According to ML-r²SCAN+rVV10, B8H16I4S4Sn (Cmcm) has a shear modulus G of 6 GPa.
According to ML-HSE06 + spin-orbit coupling, the interface of In0.5Al0.0625Ga0.4375As with Al0.5In0.5As (substrate: GaAs(110)) (remark: this method failed a lab check) has a valence band offset E_v(In0.5Al0.0625Ga0.4375As) − E_v(In0.5Al0.5As) of 0.2 eV.
At the ML-DFT (r2SCAN) level, Pt and Ti on each other's sites in TiPt (P4/nmm) (charge: 0) shows a site-exchange energy for two neighboring atoms of 2.2 eV.
At the ML-DFT (r2SCAN) level, Sc6Nb3C6S2Br (P-3m1) shows a predicted bandgap of 0.0 eV.